A fitted model's guesses for real and hypothetical materials (not calculations):

compound, symmetry, system, theory, remark, donor level (0/+1) above Ev [eV]
Li4P2S6, "P-3m1, no. 164", substitutional chlorine on the sulfur site, ML-r2SCAN with HSE06 band edges, further charges may be stable, 1.82
ScPdSb, "F-43m, no. 216", substitutional selenium on the antimony site, ML-DD-RSH-CAM, further charges may be stable, 0.33
Cu2GaAlSe4, "I-42m, no. 121", substitutional silicon on the gallium site, ML-r2SCAN with HSE06 band edges, further charges may be stable, 1.36
BaC7N10, "P-1, no. 2", carbon-on-nitrogen antisite, ML-r2SCAN with HSE06 band edges, further charges may be stable, 1.05
AgCdPO4, "Pnma, no. 62", phosphorus-on-cadmium antisite, ML-r2SCAN with HSE06 band edges, further charges may be stable, 2.73
CsTa3O8, Ibam, interstitial O, ML-r2SCAN with HSE06 band edges, further charges may be stable, 1.44
ThNI, "P4/nmm, no. 129", substitutional manganese on the thorium site, ML-r2SCAN+rVV10 with HSE06 band edges, further charges may be stable, 0.36
ScGaAs2, "P-1, no. 2", scandium-on-gallium antisite, ML-r2SCAN with HSE06 band edges, further charges may be stable, 0.01